Values estimated by a neural network for known or invented materials (not simulated directly).

a-GeO₂-In₂O₃-SnO₂-ZnO (22 mol% In₂O₃, 19.5 mol% SnO₂ and 11 mol% ZnO, balance GeO₂)
functional: ML-DFT-r2SCAN
remark: a learned potential made the glass
static dielectric constant: 12.5

amorphous Sc₂O₃/ZrO₂/Ta₂O₅-doped SiO₂ (9.7 mol% Sc₂O₃, 4.5 mol% ZrO₂ and 4 mol% Ta₂O₅)
functional: ML-r²SCAN+rVV10
remark: a learned potential made the glass
Young's modulus: 69 GPa

Al-ended Ti₂AlN(0001) (211 MAX type) covered by Os(0001)
functional: ML-r²SCAN+rVV10
remark: this method failed a lab check
work of separation: 4.78 J/m²

Nd₂O₃(0001) [P3̄m1] with a CdSe(100) [F4̄3m] overlayer, lattice match 2
functional: ML-r²SCAN+rVV10
remark: this method failed a lab check
work of separation: 0.63 J/m²

Mn₂Ir₃O₈ [P4₃32, no. 212], (111) surface plane
functional: ML-DFT-r2SCAN
surface energy: 1.28 J/m²

Hf(AsO4)F [C2/m], (010) surface
functional: ML-DFT-r2SCAN
surface energy: 0.72 J/m²

Nb₃Sb₃O₁₃ [Cm, no. 8]
functional: ML-DFT-r2SCAN
bulk modulus: 92 GPa

Sc₅Au₄In [P4/mmm, no. 123]
functional: ML-DFT-r2SCAN
shear modulus: 39.0 GPa

ThNi₂(101̄1) [P6/mmm] deposited on Li₃NbO₄(110) [I4̄3m]
functional: ML-r²SCAN+rVV10 with HSE06 band edges
remark: this method failed a lab check
electron barrier: 0.80 eV

B₂₀Fe₅₄La₁₆Zr₁₀ amorphous alloy
functional: ML-DFT-r2SCAN
remark: a learned potential made the glass
formation energy: 0.03 eV/atom

Ca₁₂Ni₂Hg₃Ge₂S₂₁ [P2₁, no. 4]
functional: ML-r²SCAN+rVV10
bulk modulus: 51.6 GPa

BaIr₂Ga₉ [P6/mmm, no. 191]
functional: ML-DFT-r2SCAN
resistivity at 300 K: 37.8 μΩ cm

KGdZnGa₆Se₁₈ [P1̄, no. 2]
functional: ML-r²SCAN+rVV10
predicted band gap: 1.53 eV

AgZn₂InTe₄ [I4̄, no. 82], (100) surface plane
functional: ML-DFT-r2SCAN
surface energy: 0.47 J/m²

Mg₂Ta₃In [P6₃/mmc, no. 194]
functional: ML-DFT-r2SCAN
formation energy: 0.10 eV per atom

Ca₄Ir₇Sb₆ [Im3̄m, no. 229]
functional: ML-DFT-r2SCAN
shear modulus: 78 GPa